Estimated by a model fitted to DFT

[estimated HSE06] A-La2O3, complex of N in an interstitial position and a Hf-on-La substitution (remark: shallow levels aren't counted): transition level above valence band (0/-1) = 4.89 eV
[estimated HSE06] β-N4Si3, complex of a Ti-on-Si substitution and a Li-on-Si substitution (remark: shallow levels aren't counted): transition level above valence band (-3/-4) = 5.5 eV